Machine-learning estimates, not calculations

## orthorhombic Si₂N₂O, interstitial manganese (Mnᵢ) diffusion, triply positive
ML-predicted HSE06 results
migration barrier: 0.57 eV

## α-GaN, interstitial chromium atom next to substitutional phosphorus on the gallium site (Crᵢ–P_Ga)
surrogate HSE06 results
binding energy E_b (energy released on pairing) for Fermi energy at mid-gap: -0.49 eV

## theta-Al₂O₃, interstitial carbon atom next to substitutional rhenium on the aluminum site (Cᵢ–Re_Al)
estimated HSE06 results
remark: shallow levels aren't counted
(+3/+2) charge transition level above the VBM: 1 eV

## zinc-blende GaSb [F-43m, cubic], substitutional silicon on the antimony site next to substitutional silver on the gallium site (SiSb–AgGa)
surrogate HSE06 results
binding energy E_b (energy released on pairing) for Ag_Ga[0] + Si_Sb[-1] + h⁺ → (Ag_Ga–Si_Sb)[0]: 0.18 eV

## monoclinic Ga₂O₃, substitutional nickel on the gallium site next to substitutional silver on the gallium site (NiGa–AgGa)
ML-predicted HSE06 results
binding energy E_b (energy released on pairing) for Ag_Ga[0] + Ni_Ga[0] → (Ag_Ga–Ni_Ga)[0]: 0.58 eV

## zinc-blende BAs, diffusion of the Lu_B-V_B complex, singly negative
ML-predicted HSE06 results
migration barrier: 3.85 eV

## SiGe [F-43m], Sn migration by the interstitial mechanism, ordered zinc-blende, charge +1
surrogate r2SCAN results
migration barrier: 1.44 eV

## orthorhombic NiSi, diffusion of the Ge_Ni-V_Ni complex
surrogate r2SCAN results
migration barrier: 2.37 eV

## 4H-SiC, interstitial fluorine atom next to substitutional copper on the carbon site (Fᵢ–Cu_C)
estimated HSE06 results
remark: shallow levels aren't counted
(+2/+1) charge transition level above the VBM: 0.25 eV

## tetragonal SrTiO₃ [I4/mcm, tetragonal], oxygen interstitial next to substitutional lutetium on the titanium site (Oᵢ–Lu_Ti)
surrogate HSE06 results
binding energy E_b (energy released on pairing) for Lu_Ti[-1] + Oᵢ[+1] → (Lu_Ti–Oᵢ)[0]: 0.19 eV

## ceria (CeO₂) [Fm-3m, cubic], interstitial chlorine atom next to substitutional hafnium on the cerium site (Clᵢ–Hf_Ce)
surrogate HSE06 results
binding energy E_b (energy released on pairing) for Hf_Ce[+1] + Clᵢ[+1] → (Hf_Ce–Clᵢ)[+2]: 0.59 eV

## diamond cubic Si [Fd-3m], P on Si's site next to interstitial Si
ML-HSE06 results
binding energy E_b (energy released on pairing) for P_Si[+1] + Siᵢ[0] → (P_Si–Siᵢ)[+1]: 0.54 eV

## alpha-quartz SiO2 [P3221], C on O's site next to interstitial vanadium (V, which isn't a vacancy)
surrogate HSE06 results
binding energy E_b (energy released on pairing) for C_O[-1] + vanadiumᵢ[0] → (C_O–vanadiumᵢ)[-1]: 3.56 eV

## monoclinic ZrO₂ [P2₁/c, monoclinic], substitutional niobium on the zirconium site next to substitutional magnesium on the zirconium site (NbZr–MgZr)
ML-predicted HSE06 results
binding energy E_b (energy released on pairing) for Mg_Zr[-2] + Nb_Zr[0] → (Mg_Zr–Nb_Zr)[-2]: 0.11 eV

## 2H-WSe₂, interstitial sodium atom next to substitutional sulfur on the selenium site (Naᵢ–S_Se)
ML-HSE06 results
binding energy E_b (energy released on pairing) for S_Se[0] + Naᵢ[+1] → (S_Se–Naᵢ)[+1]: -0.03 eV

## rutile SnO2 [P42/mnm], N on O's site next to interstitial F
ML-HSE06 results
binding energy E_b (energy released on pairing) for N_O[+4] + Fᵢ[+1] → (N_O–Fᵢ)[+5]: 1.71 eV

## C [Fd-3m, cubic], hafnium-vacancy complex (VC–HfC)
ML-HSE06 results
remark: shallow levels aren't counted
(+1/0) charge transition level above the VBM: 0.51 eV

## diamond-cubic Ge, interstitial sodium atom next to a substitutional palladium atom (Naᵢ–Pd_Ge)
estimated HSE06 results
remark: shallow levels aren't counted
(0/-1) charge transition level above the VBM: 0.4 eV

## ordered Hf₀.₅Zr₀.₅O₂ [Pc, monoclinic], substitutional selenium on the oxygen site next to substitutional copper on the zirconium site (SeO–CuZr), ordered alloy structure
surrogate HSE06 results
remark: shallow levels aren't counted
(+1/-1) charge transition level below the CBM: 3.47 eV

## Si3N4 [P63/m], Ge migration by the interstitial mechanism, β-phase, charge -2
estimated HSE06 results
migration barrier: 0.49 eV

## w-AlN, substitutional zirconium on the aluminum site next to substitutional zinc on the aluminum site (ZrAl–ZnAl)
ML-HSE06 results
binding energy E_b (energy released on pairing) for neutral defects: 4.36 eV

## rhombohedral perovskite LaAlO₃, substitutional silicon on the aluminum site next to substitutional boron on the lanthanum site (SiAl–BLa)
estimated HSE06 results
binding energy E_b (energy released on pairing) for B_La[+2] + Si_Al[+1] → (B_La–Si_Al)[+3]: 0.05 eV

## A-type La₂O₃, substitutional yttrium on the lanthanum site next to substitutional boron on the lanthanum site (YLa–BLa)
ML-predicted HSE06 results
binding energy E_b (energy released on pairing) for B_La[-2] + Y_La[0] → (B_La–Y_La)[-2]: 0.18 eV

## molybdenite (MoS₂) [P6₃/mmc, hexagonal], interstitial fluorine atom next to substitutional hafnium on the molybdenum site (Fᵢ–Hf_Mo)
ML-HSE06 results
binding energy E_b (energy released on pairing) for Hf_Mo[-2] + Fᵢ[-1] → (Hf_Mo–Fᵢ)[-3]: -0.55 eV

## InGaZnO4 [P2/m], Y on Ga's site next to a vacancy of In, an ordered alloy
surrogate HSE06 results
remark: shallow levels aren't counted
(0/-2) charge transition level below the CBM: 1.55 eV

## bulk 2H-WS₂, interstitial phosphorus (Pᵢ) diffusion, singly positive
ML-HSE06 results
migration barrier: 0.93 eV

## polar orthorhombic HfO₂ [Pca2₁, orthorhombic], interstitial potassium atom next to substitutional selenium on the oxygen site (Kᵢ–Se_O)
ML-estimated HSE06 results
binding energy E_b (energy released on pairing) for Se_O[0] + Kᵢ[+1] → (Se_O–Kᵢ)[+1]: 0.2 eV

## LiTaO3 [R3c], Ca migration by the interstitial mechanism, rhombohedral, charge +2
estimated r2SCAN results
migration barrier: 1.87 eV

## cuprite Cu₂O, interstitial sulfur (Sᵢ) diffusion, doubly negative
ML-r2SCAN results
migration barrier: 0.4 eV

## rutile TiO₂, interstitial ruthenium (Ruᵢ) diffusion, triply positive
ML-HSE06 results
migration barrier: 2.05 eV

## cubic AlAs, aluminum-site vacancy next to substitutional phosphorus on the arsenic site (VAl–PAs)
ML-predicted HSE06 results
binding energy E_b (energy released on pairing) for P_As[0] + V_Al[-3] → (P_As–V_Al)[-3]: 0.12 eV

## zinc-blende CdTe [F-43m], B on Cd's site next to Ti on Cd's site
ML-HSE06 results
binding energy E_b (energy released on pairing) for B_Cd[+1] + Ti_Cd[+2] → (B_Cd–Ti_Cd)[+3]: -0.4 eV